Estimated by a model fitted to DFT

When a pair made of Al-site In and N-site Se in aluminum nitride is calculated with estimated HSE06, the binding energy Eb for n-type limit, EF = Ec (isolated defects minus complex) is 0.34 eV.

When a pair made of Ga-site Y and Cu in an interstitial position in gallium nitride is calculated with surrogate HSE06, the binding energy Eb for neutral pair from neutral constituents (isolated defects minus complex) is 0.28 eV.